Estimates for ideal, clean interfaces

Q: What does ML-estimated r²SCAN+rVV10 give for the cubic ZrIr₃ (111)/tetragonal FePt (001) interface?
A: The interface separation energy is 4.8 J/m^2.

Q: What does ML-estimated r²SCAN+rVV10 give for the cubic VRh₃ (100)/tetragonal FePt (100) interface?
A: The interface separation energy is 5.3 J/m^2.

Task: estimate the ML-estimated r²SCAN+rVV10 result for the cubic TbZn (100)/cubic LaPt₂ (100) interface.
Answer: interface separation energy 3.2 J/m^2

Q: What does ML-estimated r²SCAN+rVV10 give for the hexagonal WB₂ (0001)/rhombohedral Ti₅Al₂C₃ (0001) interface?
A: The interface separation energy is 7 J/m^2.

Q: What does ML-estimated r²SCAN+rVV10 give for Pnma TiB(101) on Pnma TiSi(001)?
A: The interface separation energy is 3.3 J/m^2.

Q: What does ML-estimated r²SCAN+rVV10 give for P-421c Pd4S(110) on C2/m CoGe(001)?
A: The interface separation energy is 3.4 J/m^2.

Q: What does ML-estimated r²SCAN+rVV10 give for Imma BaAg2(011) on I4/mcm Mo2B(101)?
A: The interface separation energy is 1.9 J/m^2.

Task: estimate the ML-estimated r²SCAN+rVV10 result for Fm-3m ThP(100) on R-3m MoB2(01-12).
Answer: interface separation energy 2.4 J/m^2

Q: What does ML-estimated r²SCAN+rVV10 give for Li (110)/ZnWO₄ (010) (wolframite structure) (remark: this method failed a lab check: a work of adhesion's change between two substrates)?
A: The work of interfacial separation per unit area is 1.8 J/m^2.

Q: What does ML-estimated r²SCAN+rVV10 give for R-3m Sb(0001) on P-3m1 NiTe2(0001)?
A: The interface separation energy is 0.4 J/m^2.

Task: estimate the ML-estimated r²SCAN+rVV10 result for the rhombohedral CrI₃ (0001)/trigonal MgAl₂C₂ (0001) interface.
Answer: interface separation energy 0.5 J/m^2

Q: What does ML-estimated r²SCAN+rVV10 give for the hexagonal NbSi₂ (0001)/rhombohedral KLaS₂ (0001) interface (remark: this method failed a lab check: work of separation)?
A: The interface separation energy is 0.3 J/m^2.

Q: What does ML-estimated r²SCAN+rVV10 give for P-3m1 CaCd2As2(0001) on P63/mmc MoSe2(0001)?
A: The interface separation energy is 0.4 J/m^2.

Q: What does ML-estimated r²SCAN+rVV10 give for the hexagonal CaIn₂P₂ (0001)/orthorhombic Rh₂O₃ (001) interface?
A: The interface separation energy is 2.4 J/m^2.

Task: estimate the ML-estimated r²SCAN+rVV10 result for Pm-3m VTc(110) on I4/mmm Ba2ZrS4(001) (remark: this method failed a lab check: work of separation).
Answer: interface separation energy 1.8 J/m^2

Q: What does ML-estimated r²SCAN+rVV10 give for the cubic ScRh₃ (100)/cubic Mo₃Ge (100) interface?
A: The interface separation energy is 5.3 J/m^2.